InAs/AlAs1−xPx (x = 0.1875) heterojunction on InP(110) | ML-HSE06 + spin-orbit coupling (remark: this method failed a lab check) | CBO (AlAs0.8125P0.1875 − InAs) 0.71 eV
Ag3In/GaAs (110) interface | ML-r²SCAN | interface energy E_int 0.74 J/m²
β-AlInxGa1−xO3 (x = 0.5)/β-(AlxGa1−x)2O3 (x = 0.375) heterojunction on β-Al0.5Ga1.5O3(001) | an ML model of a dielectric-dependent hybrid + spin-orbit coupling (remark: this method failed a lab check) | VBO (β-AlIn0.5Ga0.5O3 − β-Al0.75Ga1.25O3) 0.18 eV
Cs2KYH6 (100) (space group #225) | ML-r²SCAN | valence band maximum below the vacuum level 4.24 eV
CrWNi2 (space group #139) | ML-r²SCAN | B_0 232 GPa
VC (001) covered by Al (001) | ML-r²SCAN+rVV10 (remark: this method failed a lab check) | ideal work of separation (W_sep) 1.87 J/m²
CdGeI4 (space group #12) | ML-r²SCAN+rVV10 | estimated E_gap 2.14 eV
LiGa2Al3O8 (space group #212), interstitial Zn atom | an ML model of the study of a defect (r²SCAN, against HSE06's band edges) (remark: further charges may be stable) | mid-gap defect formation energy in the most favourable chemical-potential limit 2.61 eV
Zr2(CN2)N2 (01-11) (space group #164), from the bulk band edges | ML-HSE | valence band maximum below the vacuum level 6.10 eV
SrRuF6 (space group #148) | ML-r²SCAN | enthalpy of formation -2.83 eV/atom
AlZrVO6 (space group #102) | ML-HSE | estimated E_gap 2.34 eV
Mg2Ni21B6 (space group Fm-3m), neutral Ni vacancy, Ni-rich | ML-r²SCAN | energy of formation 1.18 eV